A fitted model's guesses for possibly hypothetical materials.

non-crystalline B0.46Sn0.32Hf0.22O1.77
functional: ML-r²SCAN+rVV10
remark: a learned potential made the glass
material density: 5.50 g/cm³